(001) H₆IrNa₂O₆ surface in P-1, No. 2, from the bulk band edges
functional: ML-HSE06
ionization potential (IP): 4.29 eV

(01-12) CdLi₄O₃ surface in R-3m, No. 166, from the bulk band edges
functional: ML-HSE06
ionization potential (IP): 5.17 eV

(11-1) Ag₂Mn₂NiS₆ surface in C2/m, No. 12, from the bulk band edges
functional: ML-HSE06
ionization potential (IP): 6.19 eV

(10-2) Al₃BaNiO₁₂Sc₃ surface in P2₁/c, No. 14, from the bulk band edges
functional: ML-HSE06
ionization potential (IP): 7.19 eV

(110) Ga₅Lu₃O₁₂ surface in Ia-3d, No. 230, from the bulk band edges
functional: ML-HSE06
ionization potential (IP): 8.00 eV

(2-1-16) B₂Cl₈NaTl surface in R-3, No. 148, from the bulk band edges
functional: ML-HSE06
ionization potential (IP): 8.26 eV

(111) GaO₃Y surface in Ibca, No. 73, from the bulk band edges
functional: ML-r2SCAN
ionization potential (IP): 6.63 eV

(211) AuGeLa₂Mg₁₇O₂₆Y₂ surface in P23, No. 195, from the bulk band edges
functional: ML-HSE06
ionization potential (IP): 4.46 eV

(111) Al₂₇BiP₂₆ surface in F-43m, No. 216, from the bulk band edges
functional: ML-HSE06
ionization potential (IP): 5.71 eV

SrCaV2O7 in Pnma, (102) surface, from the bulk band edges
functional: ML-r2SCAN
ionization potential (IP): 7.79 eV

(11-3) BiGdTe₃ surface in P2₁/m, No. 11, from the bulk band edges
functional: ML-r2SCAN+rVV10
ionization potential (IP): 5.40 eV

(010) Ba₂CeO₆W surface in P-1, No. 2, from the bulk band edges
functional: ML-r2SCAN
ionization potential (IP): 2.43 eV

Ba6YRh(BO3)6 in R-3, (21-31) surface, from the bulk band edges
functional: ML-r2SCAN
ionization potential (IP): 4.94 eV

(03-2) Ge₃N₃Y surface in P1, No. 1, from the bulk band edges
functional: ML-HSE06
ionization potential (IP): 4.21 eV

(001) Cl₄K₂Mg surface in I4/mmm, No. 139, from the bulk band edges
functional: ML-r2SCAN+rVV10
ionization potential (IP): 6.58 eV

(100) Be₂CaO₃ surface in Cmc2₁, No. 36, from the bulk band edges
functional: ML-HSE06
ionization potential (IP): 6.11 eV

(010) AsF₁₀Nb surface in P-1, No. 2, from the bulk band edges
functional: ML-HSE06
ionization potential (IP): 11.76 eV

Lu7MgW4O24 in P1, (01-1) surface, from the bulk band edges
functional: ML-HSE06
ionization potential (IP): 7.52 eV

(33-1) Au₂Rb₄SnTi surface in Cc, No. 9, from the bulk band edges
functional: ML-r2SCAN
ionization potential (IP): 2.18 eV

Sr4TlBi8SbO22 in R3m, (10-14) surface, from the bulk band edges
functional: ML-HSE06
ionization potential (IP): 5.20 eV

(001) Cd₂S₄Si surface in I-42m, No. 121, from the bulk band edges
functional: ML-HSE06
ionization potential (IP): 6.70 eV

CaNb6O16 in Amm2, (010) surface, from the bulk band edges
functional: ML-r2SCAN
ionization potential (IP): 6.62 eV

(121) C₂CaMn₈O₂₂V surface in I4/m, No. 87, from the bulk band edges
functional: ML-HSE06
ionization potential (IP): 7.55 eV

(102) AsBaLaO surface in Pmc2₁, No. 26, from the bulk band edges
functional: ML-r2SCAN+rVV10
ionization potential (IP): 2.90 eV

(0001) Nd₂S₂Te surface in P-3m1, No. 164, from the bulk band edges
functional: ML-HSE06
remark: 4f levels left out
ionization potential (IP): 6.16 eV

(112) BeCd₂O₃ surface in Pmc2₁, No. 26, from the bulk band edges
functional: ML-r2SCAN
ionization potential (IP): 5.84 eV

CaMgSnS4 in P2/m, (101) surface, from the bulk band edges
functional: ML-r2SCAN+rVV10
ionization potential (IP): 6.04 eV

(010) O₇Si₂Tb₂ surface in C2/m, No. 12, from the bulk band edges
functional: ML-HSE06
remark: 4f levels left out
ionization potential (IP): 6.22 eV

(3-1-21) La₂MgMnO₆ surface in R-3, No. 148, from the bulk band edges
functional: ML-HSE06
ionization potential (IP): 6.92 eV

(001) CaH₈N₄Na₂ surface in P-1, No. 2, from the bulk band edges
functional: ML-HSE06
ionization potential (IP): 4.86 eV

(100) AgCuP₂S₆ surface in Pbcm, No. 57, from the bulk band edges
functional: ML-HSE06
ionization potential (IP): 6.21 eV

(102) As₄Ga₂MgSn surface in I-42m, No. 121, from the bulk band edges
functional: ML-r2SCAN
ionization potential (IP): 5.20 eV